Learned estimates of DFT results for known or invented materials (not calculations)

Q: What does ML-DFT (r2SCAN) give for Co$_{6}$InAl$_{2}$Ta$_{6}$Sb$_{3}$ (P2$_{1}$)?
A: The predicted band gap is 0.86 eV.

Task: estimate the ML-DFT (r2SCAN) result for Ir$_{2}$Sc$_{7}$S$_{2}$ (Imm2).
Answer: predicted band gap 0.00 eV

Task: estimate the ML-DFT (r2SCAN) result for AgPd$_{3}$ (I4/mmm).
Answer: predicted band gap 0.00 eV

Q: What does ML-optB86b-vdW give for Pt$_{2}$LiS$_{3}$ (P$\bar{3}$m1)?
A: The predicted band gap is 0.77 eV.

Task: estimate the ML-r2SCAN+rVV10 result for Ti$_{2}$GaSe$_{4}$ (P2$_{1}$/m).
Answer: predicted band gap 0.00 eV

Task: estimate the ML-r2SCAN+rVV10 result for Be3Sb2P4 (I212121).
Answer: predicted band gap 0.12 eV

Task: estimate the ML-DFT (r2SCAN) result for Mo$_{2}$Ga$_{16}$Cr$_{2}$Th$_{3}$Pr (R$\bar{3}$m) (remark: 4f levels left out).
Answer: predicted band gap 0.00 eV

Task: estimate the ML-DFT (r2SCAN) result for Gd$_{2}$Ni$_{2}$Ge$_{2}$AsPd (Pnma).
Answer: predicted band gap 0.00 eV

Q: What does ML-DFT (r2SCAN) give for NbLaBa$_{2}$O$_{6}$ (P2$_{1}$/c)?
A: The predicted band gap is 3.61 eV.

Q: What does ML-r2SCAN+U give for LiMn2Cr3O8 (R3m)?
A: The predicted band gap is 1.04 eV.

Q: What does ML-r2SCAN+rVV10 give for HfSe$_{7}$As$_{2}$ (P1)?
A: The predicted band gap is 0.98 eV.

Q: What does ML-DFT (r2SCAN) give for ReMnSr$_{2}$O$_{6}$ (P2$_{1}$/c)?
A: The predicted band gap is 0.04 eV.

Q: What does ML-DFT (r2SCAN) give for Ni$_{2}$Cu$_{3}$PuLi$_{2}$ (C2/m)?
A: The predicted band gap is 0.00 eV.

Q: What does ML-DFT (r2SCAN) give for ZnAg$_{4}$F$_{6}$ (P4/mnc)?
A: The predicted band gap is 1.03 eV.

Q: What does ML-DFT (r2SCAN) give for Ga$_{2}$InV$_{6}$ (P$\bar{1}$)?
A: The predicted band gap is 0.00 eV.

Q: What does ML-r2SCAN+rVV10 give for Sr4La3Ag4BiS12 (P-1)?
A: The predicted band gap is 2.03 eV.